compound; space group; theory; result
Cs2HgCl2F2; Cmmm; ML-hybrid DFT (HSE06); estimated bandgap energy 4.02 eV
KBe2MoF8; R-3; ML-r2SCAN+U; E_form -3.22 eV/atom